# Neural-network predictions for known or invented materials (not simulated directly)

| Crystal | Theory | Remark | Valence offset (film less substrate) [eV] |
|---|---|---|---|
| cubic indium antimonide (110) on top of monoclinic tantalum pentoxide (110) | ML-r2SCAN+rVV10 with HSE06 band edges | - | 3.1 |
| cubic lutetium titanate (110) on top of cubic magnesium ditelluride (100) | ML-r2SCAN+rVV10 with HSE06 band edges | - | -2.8 |
| F-43m SiC(110) on P41212 SiO2(100) | ML-r2SCAN+rVV10 with HSE06 band edges | - | 2.6 |
| rock-salt potassium fluoride (100) on top of rhombohedral Bi2GeTe4(0001) | ML-r2SCAN+rVV10 with HSE06 band edges | - | -2.9 |
| hexagonal boron nitride (0001) on top of rhombohedral cesium dichloroiodide (11-20) | ML-r2SCAN+rVV10 with HSE06 band edges | - | -0.2 |
| tetragonal thorium oxyselenide (001) on top of trigonal GST(0001) | ML-r2SCAN+rVV10 with HSE06 band edges | - | -1.4 |
| Fm-3m Rb2Te(111) on P63/mmc CuAlO2(10-10) | ML-r2SCAN+rVV10 with HSE06 band edges | - | 1.8 |
| orthorhombic BaAu2P4(001) on top of hexagonal molybdenum ditelluride (0001) | ML-r2SCAN+rVV10 with HSE06 band edges | - | 0.3 |
| cubic sodium chloride (100) on top of hexagonal molybdenum diselenide (0001) | ML-r2SCAN+rVV10 with HSE06 band edges | - | -2.3 |
| rhombohedral Ba2BiSbO6(10-11) on top of orthorhombic dicalcium stannide (101) | ML-r2SCAN+rVV10 with HSE06 band edges | - | -2.3 |
| orthorhombic Ba2ZnAs2(010) on top of rhombohedral lanthanum aluminate (10-14) | ML-r2SCAN+rVV10 with HSE06 band edges | - | 3.8 |
| Fm-3m AgCl(100) on Fm-3m CaF2(110) | ML-r2SCAN+rVV10 with HSE06 band edges | - | 3.7 |
| rhombohedral RbHoO2(0001) on top of cubic strontium titanate (110), lattice match 2 | ML-r2SCAN+rVV10 with HSE06 band edges | 4f levels left out | 2.6 |
| P21/m PbTi3O7(101) on P63mc ZnO(0001)A | ML-r2SCAN+rVV10 with HSE06 band edges | - | 0.4 |
| cubic sodium bromide (100) on top of orthorhombic AlInN2(010) [wurtzite (10-10)] | ML-r2SCAN+rVV10 with HSE06 band edges | - | -1.7 |
| cubic germanium(110) on top of rhombohedral lanthanum aluminate (01-12) | ML-r2SCAN+rVV10 with HSE06 band edges | - | 3.2 |